Estimated by a model fitted to DFT

hafnium(0001) in contact with hafnium silicate (100) (zircon structure)
functional: ML-estimated r2SCAN+rVV10
remark: this method failed a lab check: a work of adhesion's change between two substrates
work of separation (WoS): 1.7 J m⁻²

cubic Mo₃Ge(100) on top of rhombohedral alumina(011̄2)
functional: ML-estimated r2SCAN+rVV10
remark: this method failed a lab check: work of separation
work of interfacial separation: 1.8 J m⁻²

tetragonal dimolybdenum nitride (001) on top of tetragonal Sr₂Nb₅O₉(001)
functional: ML-estimated r2SCAN+rVV10
work of interfacial separation: 2.9 J m⁻²

hexagonal Ti₂InN(0001) on top of rhombohedral sodium lutetium sulfide (101̄4)
functional: ML-estimated r2SCAN+rVV10
remark: this method failed a lab check: work of separation
work of interfacial separation: 1.7 J m⁻²

tetragonal thulium oxyiodide (001) on top of cation-ordered rock-salt lithium orthoniobate (100)
functional: ML-estimated r2SCAN+rVV10
work of interfacial separation: 0.3 J m⁻²

hexagonal titanium monoselenide (101̄0) on top of monoclinic bismuth dioxide (111̄)
functional: ML-estimated r2SCAN+rVV10
remark: this method failed a lab check: work of separation
work of interfacial separation: 4.2 J m⁻²

tetragonal Mo₅Ge₃(110) on top of hexagonal tungsten carbide (101̄0)
functional: ML-estimated r2SCAN+rVV10
work of interfacial separation: 4.2 J m⁻²

tetragonal molybdenum disilicide (001) on top of 3C-Ag(100)
functional: ML-estimated r2SCAN+rVV10
work of interfacial separation: 2.2 J m⁻²

rutile-type ruthenium dioxide (110) on top of rhombohedral thallium antimony telluride (112̄0)
functional: ML-estimated r2SCAN+rVV10
remark: this method failed a lab check: work of separation
work of interfacial separation: 0.9 J m⁻²

CuAu-type NbIr(101) on top of body-centered tetragonal protactinium(110)
functional: ML-estimated r2SCAN+rVV10
work of interfacial separation: 4.3 J m⁻²

Li(110) on WSi2(001) (molybdenum disilicide structure)
functional: ML-estimated r2SCAN+rVV10
remark: this method has passed no lab check, and failed one on pairs that react
work of separation (WoS): 2.4 J m⁻²

orthorhombic CaAg(010) on top of B3 beryllium telluride (110)
functional: ML-estimated r2SCAN+rVV10
remark: this method failed a lab check: work of separation
work of interfacial separation: 0.6 J m⁻²